Neural-network predictions for possibly hypothetical materials.

We ran ML-DD-RSH-CAM on interstitial Al in Al3InO6 in R-3 (remark: further charges may be stable) and found that its (0/-1) defect level above the top of the valence band is 6.94 eV.

We ran ML-r²SCAN with HSE06 band edges on a N-on-S substitution (N_{S}) in Lu2ZnS4 in Fd-3m, #227 (remark: further charges may be stable) and found that its (0/-1) defect level above the top of the valence band is 0.47 eV.

When interstitial C in S in Fd-3m is calculated with ML-r2SCAN (remark: further charges may be stable), the (0/-1) defect level above the top of the valence band is 2.07 eV.

When a vacant O site (Va_{O}) in AgPdO2 in P2/m, #10 is calculated with ML-DD-RSH-CAM (remark: further charges may be stable), the (0/-1) defect level above the top of the valence band is 0.87 eV.

When an Y-on-Ce substitution (Y_{Ce}) in CeO2 in P21/c, #14 is calculated with ML-PBE0 (remark: further charges may be stable), the (0/-1) defect level above the top of the valence band is 0.84 eV.

When a Cl-on-Te substitution (Cl_{Te}) in Ge6H12Te2 in P-1, #2 is calculated with ML-r²SCAN+rVV10 with HSE06 band edges (remark: further charges may be stable), the (0/-1) defect level above the top of the valence band is 1.85 eV.

When a Pm-on-Sr substitution (Pm_{Sr}) in SrGeTeO6 in P312, #149 is calculated with ML-r²SCAN with HSE06 band edges (remark: further charges may be stable; 4f levels left out), the (0/-1) defect level above the top of the valence band is 4.42 eV.

When a Zn-on-Ga substitution (Zn_{Ga}) in GaAl2N3 in Cc, #9 is calculated with ML-HSE06 (remark: further charges may be stable), the (0/-1) defect level above the top of the valence band is 0.73 eV.